Estimated by a model fitted to DFT

With ML-r²SCAN+rVV10, we obtain for I4/mmm In(110) on R-3m RbTmO2(10-11) (remark: this method failed a lab check: work of separation) a work of separation (WoS) of 0.43 J/m².

Calculations on R-3m Sr2NBr (0001) on top of Cmcm AgCuS (001) with ML-r²SCAN+rVV10 yield a work of separation (WoS) of 1.05 J/m².

Calculations on C2/c Pd5B2 (100) on top of P63/mmc Hf (10-10) with ML-r²SCAN+rVV10 yield a work of separation (WoS) of 4.84 J/m².

With ML-r²SCAN+rVV10, we obtain for I4/mcm Zr2Ni (101) on top of Fm-3m Cu (110) a work of separation (WoS) of 3.66 J/m².

With ML-r²SCAN+rVV10, we obtain for Ima2 Sr2In2O5 (100) on top of Fm-3m PbS (100) a work of separation (WoS) of 1.12 J/m².

With ML-r²SCAN+rVV10, we obtain for the ZnO (11−20)/Ce (111) interface (remark: this method failed a lab check: a work of adhesion's change between two substrates) an interfacial cleavage energy of 2.37 J/m².

Calculations on Pnma BeAl2O4(100) on P-3m1 SrMg2N2(10-11) with ML-r²SCAN+rVV10 yield a work of separation (WoS) of 2.3 J/m².

With ML-r²SCAN+rVV10, we obtain for Pm-3m LaPd3 (111) on top of Cmcm CaSO4 (001) (remark: this method failed a lab check: work of separation) a work of separation (WoS) of 0.53 J/m².

With ML-r²SCAN+rVV10, we obtain for Pm-3m TiRu (100) on top of Fm-3m Pd (110) a work of separation (WoS) of 5.56 J/m².

With ML-r²SCAN+rVV10, we obtain for I4/mmm Y2BiO2 (101) on top of P63/mmc Co (0001) a work of separation (WoS) of 1.66 J/m².

With ML-r²SCAN+rVV10, we obtain for Fm-3m Co2FeGa (100) on top of P63/mmc MoSe2 (0001) (remark: this method failed a lab check: work of separation) a work of separation (WoS) of 1.34 J/m².

With ML-r²SCAN+rVV10, we obtain for Cmcm ZrSi2 (010) on top of Pbcn Mo2C (101) a work of separation (WoS) of 4.57 J/m².

Calculations on Pm-3m VIr3 (111) on top of I4/mcm V5Si3 (101) with ML-r²SCAN+rVV10 yield a work of separation (WoS) of 5.21 J/m².

With ML-r²SCAN+rVV10, we obtain for P21/m ZrTe3 (001) on top of P63/mmc Ti (10-10) a work of separation (WoS) of 2.43 J/m².

With ML-r²SCAN+rVV10, we obtain for Fm-3m Cu(111) on Im-3m Ta(111) a work of separation (WoS) of 3.56 J/m².

With ML-r²SCAN+rVV10, we obtain for F-43m AlP (100) on top of Fm-3m YN (100) a work of separation (WoS) of 1.54 J/m².